A fitted model's guesses for possibly hypothetical materials (not calculations):

[ML-r2SCAN+rVV10, quasi-harmonic to first order] Sr2HfO4 (space group Pbam, No. 55): r²SCAN orientation-averaged coefficient of linear thermal expansion at 300 K = 9.9 10⁻⁶/K
[an ML model of a dielectric-dependent hybrid+SOC] β-Al0.25In0.5Ga1.25O3/β-Ga1.75In0.25O3 heterostructure grown on β-Al0.5Ga1.5O3(001) (remark: this method failed a lab check): conduction band offset (second layer relative to the first layer) = 0.06 eV
[ML-r2SCAN] Ba3Lu4O9 (space group R32, No. 155), neutral vacant O site, oxygen chemical potential at its upper limit: formation energy E_f = 6.56 eV
[ML-HSE06] SrGa2SiO6 (space group P21/c, No. 14): electronic contribution to the dielectric constant = 2.92
[an ML model of a learned potential] amorphous Se91Y9 oxynitride with 12% N: mass density (ρ) = 3.86 g/cm^3
[ML-r2SCAN] Hf3Ba/a-HfSiO4 (remark: a learned potential made the glass): work of adhesion Wad for rigid separation = 2.18 J/m^2
[ML-HSE06+SOC] In0.1875Al0.1875Ga0.625As0.5Sb0.5/InP0.625As0.375 heterostructure grown on InAs0.5625P0.4375(110) (remark: this method failed a lab check): conduction band offset (second layer relative to the first layer) = -0.38 eV
[ML-r2SCAN] Ca2GeS4 (space group Pnma): rigidity modulus = 19.9 GPa
[ML-r2SCAN+rVV10] Ni(110) grown on Ir(110) (remark: this method failed a lab check): work of separation = 5.98 J/m^2
[ML-r2SCAN] Y4PtGe3 (space group Pm): plasma energy = 2.62 eV
[ML-r2SCAN] Pd3BiSn (space group Immm, No. 71): predicted band-gap energy = 0.00 eV
[ML-r2SCAN+rVV10] amorphous Sc0.52Si0.48O1.74 (remark: a learned potential made the glass): mass density (ρ) = 3.06 g/cm^3
[an ML model of a dielectric-dependent hybrid+SOC] Ca0.5Sr0.5HfO3/PbZrO3 heterostructure grown on SrHf0.5Ti0.5O3(001) (remark: this method failed a lab check): conduction band offset (second layer relative to the first layer) = -1.87 eV
[ML-r2SCAN] Ca2Mg3Pd2 (space group C2/m, No. 12): plasma energy = 4.83 eV
[ML-r2SCAN+rVV10] Au(111) on LaPO4(010) (monazite structure) (remark: this method failed a lab check): work of separation = 0.49 J/m^2
[ML-r2SCAN+rVV10] Th2As4PdPt (space group P222, No. 16): rigidity modulus = 48.3 GPa
[ML-r2SCAN with HSE06's shift] amorphous Al0.36Hf0.27Zr0.21Si0.16OxNy (N/(N+O) = 0.8) (remark: a learned potential made the glass; this method failed a lab check): predicted Tauc bandgap Eg = 3.28 eV
[ML-r2SCAN+rVV10 with HSE06 band edges] monolayer HfS2 in contact with Ti(10-11) (remark: this method failed a lab check): Ec − EF at the interface = 0.54 eV
[ML-r2SCAN] Cu3In3Ta2S8 (space group C2): clamped-ion permittivity ε∞ computed with the r2SCAN functional = 6.63
[ML-r2SCAN] Zr3Au2Zn2P4 (space group P-3m1, No. 164): rigidity modulus = 38.7 GPa
[ML-r2SCAN] Mg3Hf/a-ZrO2, with 4.5 interfacial O atoms per nm² (remark: a learned potential made the glass): work of adhesion Wad for rigid separation = 3.36 J/m^2
[ML-r2SCAN] largely disordered IrMg on amorphous HfO2 (remark: a learned potential made the glass): work of adhesion Wad for rigid separation = 3.81 J/m^2
[ML-PBEsol] KTbS4 (111) (space group P4/nbm, No. 125): surface formation energy = 0.49 J/m^2
[ML-r2SCAN+rVV10 with HSE06 band edges] MnTe(10-10) covered by PrH2(111) (remark: this method failed a lab check; 4f levels left out): Ec − EF at the interface = 0.31 eV
[ML-r2SCAN+rVV10] Na6SnBr8 (space group Fm-3m, No. 225): CBM effective mass = 0.74 m_e
[an ML model of the study of adsorption in HSE06+D4 (starting from r2SCAN's structures)] ZrUS (001) (space group P4/nmm, No. 129): H adsorption energy (HSE06+D4) = 0.01 eV
[ML-r2SCAN] a-SiO2/a-HfO2 interface with BeO_x interlayer (remark: a learned potential made the glass; this method failed a lab check; the HfO2 is largely crystalline): ΔVth = 0.054 V
[ML-PBEsol] Hf4Sn3PTe4 (space group P-42m, No. 111): electrical resistivity at 300 K = 22.2 μΩ-cm
[ML-r2SCAN+rVV10] WO3(001) grown on Ca3SnO(110) (remark: this method failed a lab check): work of separation = 1.89 J/m^2
[ML-r2SCAN+rVV10 with HSE06 band edges] InAs (space group F-43m, No. 216), Mg atom occupying an In lattice site (remark: further charges may be stable): acceptor ionization energy (0/−) = 0.02 eV
[an ML model of a dielectric-dependent hybrid+SOC] BaZrO3/BaTiO3 heterostructure grown on CaHf0.75Ti0.25O3(001) (remark: this method failed a lab check): valence band offset (first layer relative to the second layer) = -0.67 eV
[ML-r2SCAN+rVV10 with HSE06 band edges] SrY2O4(001)/CaSO4(100) heterostructure: valence band offset (film relative to the substrate) = 1.79 eV